| Formula | Theory | Remark | Electron barrier from the first layer into the second [eV] |
|---|---|---|---|
| interface of InxGa1−xAs (x = 0.125) with In0.25Al0.6875Ga0.0625P0.3125Sb0.6875 grown on InP(001) | ML-HSE06 + SOC | this method failed a lab check | 0.75 |
| interface of ZnxCd1−xSe (x = 0.125) with GaSb grown on Al0.5Ga0.5As0.75Sb0.25(001) | ML-HSE06 + SOC | this method failed a lab check | 0.82 |